Surrogate-model predictions

## SiC (P63mc), Co migration by the vacancy mechanism, 4H, on Si's site, paired with a vacancy of Si, charge 0
ML-predicted DFT-r2SCAN results
migration barrier: 3.93 eV

## hafnium zirconium oxide HfZrO4 (Pc, no. 7), Li–vacancy complex (Li_{i}–V_{Hf}), an ordered alloy
ML-predicted DFT-HSE06 results
remark: shallow levels aren't counted
transition level above valence band (-1/-3): 1.68 eV

## baddeleyite-type HfO2, Ni–In complex (Ni_{i}–In_{Hf})
ML-estimated DFT-HSE06 results
remark: shallow levels aren't counted
transition level below conduction band (+2/+1): 4.33 eV

## wurtzite GaN (P63mc, no. 186), Y–Li complex (YGa–LiGa)
estimated DFT-HSE06 results
binding energy (positive if they attract) (between neutral defects): 0.35 eV

## cubic diamond (C), Sr–Be complex (SrC–BeC)
ML-DFT-HSE06 results
binding energy (positive if they attract) (Be_C(-1) + Sr_C(0) → Be_C–Sr_C(-1)): 5.51 eV

## theta-Al2O3 (C2/m, no. 12), Si–Re complex (SiAl–ReAl)
ML-DFT-HSE06 results
remark: shallow levels aren't counted
transition level above valence band (+2/+1): 3.49 eV

## monoclinic Ga2O3, K–Si complex (K_{i}–Si_{Ga})
ML-estimated DFT-HSE06 results
binding energy (positive if they attract) (Si_Ga(+1) + K_i(+1) → Si_Ga–K_i(+2)): -0.36 eV

## ZrO2 (P42/nmc), Si migration by the interstitial mechanism, tetragonal, charge 0
surrogate DFT-r2SCAN results
migration barrier: 1.39 eV

## wurtzite AlN, Hf–As complex (HfAl–AsAl)
ML-DFT-HSE06 results
binding energy (positive if they attract) (As_Al(0) + Hf_Al(+1) → As_Al–Hf_Al(+1)): 0.52 eV